A fitted model's guesses for possibly hypothetical materials.

ML-r2SCAN+U and HSE06 run on monoclinic Li2Fe2NpO6 [C2/m, #12] finished: high-frequency relative permittivity = 4.36
ML-r2SCAN+rVV10 run on hexagonal Ga3Te2 [P63/mmc, #194], one gallium and one tellurium atom with their lattice sites swapped, charge: 0 finished: ΔE for site exchange of a nearby atom pair = 1.65 eV
ML-r2SCAN+rVV10 run on monoclinic CdZn2Se3 [Cc, #9], at T = 300 K finished: lattice thermal conductivity without isotope scattering = 6.1 W m-1 K-1
ML-r2SCAN+rVV10 with HSE06 band edges run on Cs2TcICl5 [I4mm], Cs vacancy, in the growth that favours it most (remark: further charges may be stable) finished: defect formation energy at mid-gap = 1.10 eV
ML-DFT (r2SCAN) run on monoclinic Na2IrH5 [P21/c, #14] finished: effective mass of holes = 14.0 mₑ
ML-r2SCAN with HSE06 band edges run on TaMoN on a CdTe(001) substrate (remark: this method failed a lab check) finished: Schottky barrier height for electrons = 0.38 eV
ML-DFT (r2SCAN) run on trigonal Sr9MgAlCu13Pd6 [P-3, #147] finished: ΔEf = -0.27 eV per atom
ML-DFT (r2SCAN) run on TlSn2Sb [I-42d] finished: predicted band gap Eg = 0.00 eV